{"compound": "amorphous Mg0.7Hf0.3O1.3 on Ga2AsSb", "method": "ML-r2SCAN with hybrid band edges", "remark": "a learned potential made the glass; this method failed a lab check", "electron barrier [eV]": 2.4}
{"compound": "amorphous Ta0.9Pr0.1O2.4 on monolayer MoSe2", "method": "ML-r2SCAN with hybrid band edges", "remark": "a learned potential made the glass; this method failed a lab check; 4f levels left out", "electron barrier [eV]": 0.9}